Machine-learning estimates, not calculations

sinoite (Si2N2O), V_{Si}-Mn_{i} complex
functional: ML-estimated HSE06
E_bind for (V_{Si}–Mn_{i})^{••} from V_{Si}^{×} + Mn_{i}^{••} (energy cost of separating the pair): 3.81 eV

β-Ga2O3 in C2/m, Ca_{Ga}-Te_{O} complex
functional: ML-estimated HSE06
remark: shallow levels aren't counted
charge-state transition level (+/-) referenced to the VBM: 2.19 eV

SiC in P6_3mc, migration of the Mn_{Si}–V_{Si} pair, 4H, triply positive
functional: ML-predicted HSE06
migration barrier: 5.58 eV

monoclinic ZrO2 in P21/c, Na on Zr's site next to a vacancy of Zr
functional: surrogate HSE06
remark: shallow levels aren't counted
acceptor ionization energy (0/-): 0.7 eV

HfO2 in Pca2_1, Lu_{Hf}-Si_{Hf} complex
functional: surrogate HSE06
remark: shallow levels aren't counted
acceptor ionization energy (0/-): 1.08 eV

ZnTe in F-43m, Mg on Zn's site next to Ni on Zn's site
functional: ML-predicted HSE06
remark: shallow levels aren't counted
charge-state transition level (-/2-) referenced to the VBM: 1.81 eV

CuAu-I ordered InGaAs2 in P-4m2, V_{Ga}-V_{Ga} complex, an ordered alloy
functional: estimated HSE06
E_bind for Fermi energy at mid-gap (energy cost of separating the pair): 0.61 eV

GaP, N_{P}-Li_{i} complex
functional: ML-predicted HSE06
E_bind for Fermi energy at the conduction band edge (energy cost of separating the pair): 0.18 eV

Si, Cr_{Si}-In_{Si} complex
functional: ML-estimated HSE06
E_bind for Fermi energy at the valence band edge (energy cost of separating the pair): 1.27 eV

ZnO, Ti_{Zn}-Fe_{i} complex
functional: ML-HSE06
remark: shallow levels aren't counted
charge-state transition level (4+/3+) referenced to the VBM: 0.66 eV

WSe2 in P63/mmc, Sn migration by the interstitial mechanism, bulk 2H, charge +1
functional: estimated r²SCAN
migration barrier: 1.41 eV

tetragonal SrTiO3, Ni_{Ti}-Si_{Sr} complex
functional: ML-HSE06
E_bind for (Ni_{Ti}–Si_{Sr})′′ from Ni_{Ti}′′ + Si_{Sr}^{×} (energy cost of separating the pair): 0.2 eV

bromellite (BeO), F_{O}-Ni_{i} complex
functional: estimated HSE06
E_bind for (F_{O}–Ni_{i})′′′ from F_{O}′ + Ni_{i}′′ (energy cost of separating the pair): 1.51 eV

ZnSe, P diffusing interstitially, singly negative
functional: estimated HSE06
migration barrier: 0.88 eV

HfSiO4 in I41/amd, Al on Hf's site next to Cu on Si's site
functional: ML-estimated HSE06
remark: shallow levels aren't counted
acceptor ionization energy (0/-): 1.08 eV

GaN, B_{Ga}-W_{Ga} complex
functional: ML-estimated HSE06
E_bind for neutral defects (energy cost of separating the pair): 0.27 eV

rutile SnO2, Ge_{Sn}-N_{O} complex
functional: estimated HSE06
E_bind for (Ge_{Sn}–N_{O})′ from Ge_{Sn}^{×} + N_{O}′ (energy cost of separating the pair): -0.04 eV

wurtzite AlN in P63mc, As on N's site next to S on N's site
functional: surrogate HSE06
E_bind for (As_{N}–S_{N})^{•••} from As_{N}^{••} + S_{N}^{•} (energy cost of separating the pair): -0.57 eV

quartz-type GeO2, Ba_{Ge}-S_{O} complex
functional: ML-HSE06
remark: shallow levels aren't counted
acceptor ionization energy (0/-): 3.3 eV

A-La2O3, Ag_{La}-Sc_{La} complex
functional: estimated HSE06
E_bind for neutral defects (energy cost of separating the pair): 0.42 eV

α-Al2O3 in R-3c, As_{O}-Mg_{Al} complex
functional: ML-predicted HSE06
E_bind for (As_{O}–Mg_{Al})′ from As_{O}^{×} + Mg_{Al}′ (energy cost of separating the pair): 0 eV

InGaZnO4 in P2/m, Li_{Ga}-Mn_{Zn} complex, an ordered alloy
functional: estimated HSE06
E_bind for (Li_{Ga}–Mn_{Zn})′ from Li_{Ga}′′ + Mn_{Zn}^{•} (energy cost of separating the pair): 1 eV

CaF2 in Fm-3m, K_{Ca}-S_{F} complex
functional: ML-predicted HSE06
E_bind for (K_{Ca}–S_{F})^{•••••} from K_{Ca}^{•} + S_{F}^{••••} (energy cost of separating the pair): 1.68 eV

Ge, P_{Ge}-N_{i} complex
functional: ML-estimated HSE06
remark: shallow levels aren't counted
charge-state transition level (+/0) referenced to the VBM: 0.05 eV